{"compound": "hexagonal Ta2GaC(0001)/hexagonal AlN(10-10)", "method": "ML-r²SCAN+rVV10", "remark": "this method failed a lab check", "work of separation [J/m²]": 3.09}
{"compound": "trigonal BaSb2O6(10-11)/trigonal HfS2(0001)", "method": "ML-r²SCAN+rVV10", "remark": "this method failed a lab check", "work of separation [J/m²]": 0.30}
{"compound": "monoclinic Pd5B2(100)/hexagonal Ru(10-10)", "method": "ML-r²SCAN+rVV10", "remark": "this method failed a lab check", "work of separation [J/m²]": 4.17}
{"compound": "tetragonal Mo2B(101)/tetragonal TiAlN2(001) [rock salt (100)]", "method": "ML-r²SCAN+rVV10", "remark": "this method failed a lab check", "work of separation [J/m²]": 3.45}
{"compound": "orthorhombic Hf3AlN(001)/cubic NbO(100)", "method": "ML-r²SCAN+rVV10", "remark": "this method failed a lab check", "work of separation [J/m²]": 3.68}
{"compound": "tetragonal IrO2(100)/trigonal AgScSe2(0001)", "method": "ML-r²SCAN+rVV10", "remark": "this method failed a lab check", "work of separation [J/m²]": 1.01}
{"compound": "cubic LiH(100)/cubic Ge(111)", "method": "ML-r²SCAN+rVV10", "remark": "this method failed a lab check", "work of separation [J/m²]": 0.73}
{"compound": "orthorhombic SiS2(010)/cubic ZnS(100)", "method": "ML-r²SCAN+rVV10", "remark": "this method failed a lab check", "work of separation [J/m²]": 0.29}